Estimated by a model fitted to DFT

| formula | functional | work of separation [J/m^2] |
|---|---|---|
| Cu₃Au (111)/YH₂ (111) interface | ML-predicted r2SCAN+rVV10 | 1.98 |
| Pnma PdSi(011) on Pm-3m HfRu(110) | ML-predicted r2SCAN+rVV10 | 3.73 |